Task: estimate the ML-HSE06+SOC result for an In<sub>0.125</sub>Al<sub>0.8125</sub>Ga<sub>0.0625</sub>As<sub>0.125</sub>P<sub>0.875</sub>/Al<sub>0.5625</sub>Ga<sub>0.4375</sub>As heterostructure, strained to GaAs (001) (remark: this method failed a lab check).
Answer: band offset VBM(In<sub>0.125</sub>Al<sub>0.8125</sub>Ga<sub>0.0625</sub>As<sub>0.125</sub>P<sub>0.875</sub>) − VBM(Al<sub>0.5625</sub>Ga<sub>0.4375</sub>As) -0.46 eV

Task: estimate the ML-GW (G0W0@r²SCAN) result for Na<sub>5</sub>In<sub>2</sub>VS<sub>8</sub> [P-42m].
Answer: estimated VBM–CBM gap 2.95 eV

Q: What does ML-r²SCAN give for the Hg–Zn antisite pair in HgZn<sub>2</sub>Te<sub>3</sub> [Cc] (charge: 0)?
A: The site-exchange energy for two neighboring atoms is 0.03 eV.

Task: estimate the ML model of the study of a defect (r²SCAN, against HSE06's band edges, with one trapped carrier's self-interaction removed) result for interstitial K in ZrMo2O8 [Pmn21] (remark: further charges may be stable).
Answer: defect formation energy at mid-gap under the most favorable growth conditions -0.64 eV

Task: estimate the ML-r²SCAN result for the (110) surface of SrAcPrCu2Ge4 [P41].
Answer: surface formation energy 0.98 J/m^2

Q: What does ML-r²SCAN give for Cu at infinite dilution in bcc molybdenum?
A: The E<sub>sol</sub> relative to the pure solute element is 1.12 eV.

Task: estimate the ML-r²SCAN result for LaMg<sub>6</sub>Zn<sub>4</sub> [P-6m2].
Answer: heat of formation -0.17 eV atom⁻¹

Q: What does ML-r²SCAN give for the Sc–Te antisite pair in Sc<sub>2</sub>Te<sub>3</sub>O<sub>12</sub> [Pbcn] (charge: 0)?
A: The site-exchange energy for two neighboring atoms is 3.04 eV.

Q: What does ML-r²SCAN give for IrCsS2 [C2, monoclinic]?
A: The heat of formation is -0.83 eV atom⁻¹.

Task: estimate the ML-r²SCAN+rVV10 with HSE06 band edges result for Al(111)/SnO<sub>2</sub>(110) (rutile structure).
Answer: electron injection barrier -0.49 eV

Q: What does ML-HSE give for Na<sub>2</sub>Sc<sub>2</sub>B<sub>2</sub>TeO<sub>10</sub> [P2<sub>1</sub>/c]?
A: The high-frequency dielectric constant is 3.08.

Q: What does ML-r²SCAN give for a-Ge<sub>16</sub>Sb<sub>15</sub>Se<sub>69</sub> (remark: a learned potential made the glass)?
A: The ε(0) is 12.7.

Q: What does ML-r²SCAN+rVV10 give for InSbTe<sub>2</sub>IBr [P3m1]?
A: The bulk elastic modulus is 21.2 GPa.

Task: estimate the ML-r²SCAN result for MgSc<sub>6</sub>In<sub>2</sub>SnC<sub>3</sub> [P-4].
Answer: estimated VBM–CBM gap 0.00 eV

Task: estimate the ML-r²SCAN result for Nb2V3Ir [P21/m].
Answer: estimated VBM–CBM gap 0.00 eV

Q: What does ML-r²SCAN+U give for BaNbCoO<sub>5</sub> [R3m]?
A: The shear elastic modulus is 63 GPa.

Task: estimate the ML-r²SCAN+rVV10 result for amorphous As74Sc26 oxide (remark: a learned potential made the glass).
Answer: modulus of elasticity in tension 58 GPa

Task: estimate the ML-r²SCAN result for ZnO(000-1) contacted by NiAs<sub>2</sub>.
Answer: interface energy E<sub>int</sub> 1.46 J/m^2

Q: What does ML-r²SCAN give for marcasite-type cobalt pernitride (2 0 1)?
A: The surface formation energy is 1.19 J/m^2.

Q: What does ML-r²SCAN with HSE06 band edges give for a barium vacancy defect (v<sub>Ba</sub>) in Ba<sub>2</sub>PtH<sub>4</sub> [Pmmn] (remark: further charges may be stable)?
A: The trap level E<sub>t</sub> − E<sub>v</sub> (+1/0) is 0.39 eV.

Q: What does ML-r²SCAN give for Zr<sub>2</sub>Nb<sub>3</sub>Co<sub>4</sub>CuSn<sub>5</sub> (1 0 0) [I-4m2]?
A: The valence band maximum below the vacuum level is 4.15 eV.

Q: What does ML-r²SCAN+rVV10 with HSE06 band edges give for F-43m ZnSe(100) on R-3 La4Ti3O12(10-14)?
A: The band offset VBM(ZnSe) − VBM(La<sub>4</sub>Ti<sub>3</sub>O<sub>12</sub>) is 2.22 eV.

Q: What does ML-r²SCAN+U give for LiZnFeF<sub>6</sub> [Pma2] (remark: without LO-TO splitting)?
A: The highest-frequency Γ mode without LO–TO splitting is 597 cm-1.

Task: estimate the ML-r²SCAN result for La4IrSi [Pmmn].
Answer: estimated VBM–CBM gap 0.00 eV

Task: estimate the ML-r²SCAN result for amorphous Ca56Fe33Na11 (remark: a learned potential made the glass; the modulus is about 15% above a fully relaxed glass's).
Answer: modulus of elasticity in tension 23.5 GPa

Q: What does ML-r²SCAN give for In<sub>6</sub>WO<sub>12</sub> (0001) [R-3]?
A: The surface formation energy is 0.78 J/m^2.

Task: estimate the ML-r²SCAN result for YHfLa<sub>4</sub> [F-43m].
Answer: plasma frequency 2.65 eV

Task: estimate the ML-HSE06+SOC result for an In<sub>0.25</sub>Al<sub>0.625</sub>Ga<sub>0.125</sub>As/In<sub>0.875</sub>Ga<sub>0.125</sub>As heterostructure, strained to InAs<sub>0.625</sub>P<sub>0.375</sub> (001) (remark: this method failed a lab check).
Answer: band offset CBM(In<sub>0.875</sub>Ga<sub>0.125</sub>As) − CBM(In<sub>0.25</sub>Al<sub>0.625</sub>Ga<sub>0.125</sub>As) -0.81 eV

Q: What does ML-r²SCAN give for YAu<sub>2</sub>Si<sub>2</sub> [I4/mmm]?
A: The plasma frequency is 4.99 eV.

Q: What does ML-GGA-PBEsol give for MgAu3Al5 [Imm2]?
A: The shear elastic modulus is 34.2 GPa.

Task: estimate the ML-r²SCAN+rVV10 with HSE06 band edges result for a nitrogen atom occupying an arsenic lattice site (N<sub>As</sub>) in Ge<sub>2</sub>SiAs<sub>3</sub> [C2/m] (under the most favorable growth conditions for the defect) (remark: further charges may be stable).
Answer: formation energy with the Fermi level at midgap 2.17 eV

Q: What does ML-HSE give for Ba<sub>4</sub>SrU<sub>3</sub>O<sub>12</sub> [C2]?
A: The estimated VBM–CBM gap is 2.27 eV.